Machine-learning estimates, not calculations

A single Nb atom replacing Ga directly beside an extra Ni atom between lattice sites in beta-Ga2O3 was studied in estimated HSE06 (remark: shallow levels aren't counted), where its charge transition level (+1/0) below the conduction band minimum equals 0.68 eV.

The V_Zr defect in the first coordination shell of the La-on-Zr substitution in monoclinic ZrO2 was studied in ML-predicted HSE06 (remark: shallow levels aren't counted), where its distance of the -3/-5 level below the conduction band equals 2.81 eV.